Approximate values from a learned model for materials that may not exist (not first-principles results):

ML-r²SCAN run on Y3Si5 on ZnS(001) finished: interface energy E_int = -0.59 J/m²
ML-r²SCAN run on ZrH contact on Si (100), with F segregation finished: interface energy E_int = -1.06 J/m²
ML-r²SCAN run on TiNi2Ga contact on AlN (000-1) finished: interface energy E_int = 2.00 J/m²
ML-r²SCAN run on Cr on Ge(001) finished: interface energy E_int = 1.49 J/m²
ML-r²SCAN run on YZn12 contact on 4H-SiC (0001) finished: interface energy E_int = 1.88 J/m²
ML-r²SCAN run on Ta3Sb contact on InAlAs2 (110) finished: interface energy E_int = 1.00 J/m²
ML-r²SCAN run on YAu contact on InAlP2 (001) finished: interface energy E_int = -0.62 J/m²
ML-r²SCAN run on ScSb contact on BeTe (110) finished: interface energy E_int = 0.08 J/m²
ML-r²SCAN run on CaSn3 contact on CdS (0001) finished: interface energy E_int = -1.08 J/m²
ML-r²SCAN run on V3Rh on ZnO(10-10) finished: interface energy E_int = 0.96 J/m²
ML-r²SCAN run on Ni4B3 on diamond(110) finished: interface energy E_int = 3.99 J/m²
ML-r²SCAN run on MoN contact on AlN (10-10) finished: interface energy E_int = -1.71 J/m²